Rough figures, taken from calculations and perturbed at random

formula & symmetry & case & functional & remark & result \\
\hline
monoclinic ZrO2 & P21/c & Ti on Zr's site next to a vacancy of O & approximate DFT-HSE06 & - & (-1/0) defect level above the top of the valence band 3.94 eV \\
4H-carborundum & P6$_3$mc & B on the Si site next to Cl on the C site & approximate DFT-HSE06 & - & (+1/+2) defect level above the top of the valence band 1.96 eV \\
beta-gallium sesquioxide & C2/m & vacant Ga site & approximate DFT-HSE06 & the host may rearrange around v_Ga(-2); v_Ga can rearrange into a lower defect & (-2/-1) defect level above the top of the valence band 2.07 eV \\
polar orthorhombic hafnium(IV) oxide & Pca2$_1$ & Mg on the Hf site next to Sr on the Hf site & approximate DFT-HSE06 & the host may rearrange around Mg_Hf–Sr_Hf(-2) & (-4/-2) defect level above the top of the valence band 2.19 eV \\